Approximate values from a learned model for materials that may not exist (not first-principles results).

With ML-r²SCAN+rVV10, we obtain for Cs2Mn9Zn6Cu3S40 [P3] an incompressibility of 30 GPa.
With ML-r²SCAN+rVV10, we obtain for ordered SnSe0.25S0.75 [Pmn2_1] an incompressibility of 29 GPa.
With ML-DFT-r2SCAN, we obtain for NiMnCr2S6 [R3] an incompressibility of 97 GPa.
Calculations on AuAl31Bi16P16 [C2] with ML-r²SCAN+rVV10 yield an incompressibility of 65 GPa.